Estimates for ideal, clean interfaces

Fd-3m Bi2Ir2O7(100) on Pnma TlF3(101) was studied in estimated r²SCAN+rVV10 (remark: this method failed a lab check: work of separation), where its work of separation equals 1.88 J/m^2.